Neural-network predictions for real and hypothetical materials (not first-principles results)

cubic SrPd2(110) contact on cubic Mg2Ge(111) / ML-r²SCAN+rVV10 with HSE06 band edges (remark: this method failed a lab check) / electron barrier 0.20 eV
CrB-type TaB(010) contact on pyrochlore La2Zr2O7(110) / ML-r²SCAN+rVV10 with HSE06 band edges (remark: this method failed a lab check) / electron barrier 1.50 eV
monoclinic MoO2(010) contact on tetragonal BaTe2(101), coincidence cell 2 / ML-r²SCAN+rVV10 with HSE06 band edges (remark: this method failed a lab check) / electron barrier 1.00 eV
Fm-3m Ca(111) on P63/mmc MoS2(0001) / ML-r²SCAN+rVV10 with HSE06 band edges (remark: this method failed a lab check) / electron barrier 0.50 eV
orthorhombic MoP2(010) contact on cubic HfPdSn(100) / ML-r²SCAN+rVV10 with HSE06 band edges (remark: this method failed a lab check) / electron barrier 0.17 eV
orthorhombic Mo2C(010) contact on orthorhombic P(010) / ML-r²SCAN+rVV10 with HSE06 band edges (remark: this method failed a lab check) / electron barrier 0.29 eV
MAX-phase Ti2AlN(0001) contact on ferroelectric orthorhombic ZrO2(110) / ML-r²SCAN+rVV10 with HSE06 band edges (remark: this method failed a lab check) / electron barrier 0.88 eV
tetragonal Ta5Si3(110) contact on tetragonal CdGeAs2(110), coincidence cell 2 / ML-r²SCAN+rVV10 with HSE06 band edges (remark: this method failed a lab check) / electron barrier 0.05 eV
I4/m Ti5Se4(100) on F-43m BAs(110) / ML-r²SCAN+rVV10 with HSE06 band edges (remark: this method failed a lab check) / electron barrier 1.28 eV
Cmce Ga(001) on Pnna BiNbO4(010) / ML-r²SCAN+rVV10 with HSE06 band edges (remark: this method failed a lab check) / electron barrier 1.26 eV
CsCl-type TbZn(110) contact on cubic KTaO3(110) / ML-r²SCAN+rVV10 with HSE06 band edges (remark: this method failed a lab check; 4f levels left out) / electron barrier -0.27 eV
P63/mmc Tm(10-10) on P21/c As2Se3(010) / ML-r²SCAN+rVV10 with HSE06 band edges (remark: this method failed a lab check; 4f levels left out) / electron barrier 1.12 eV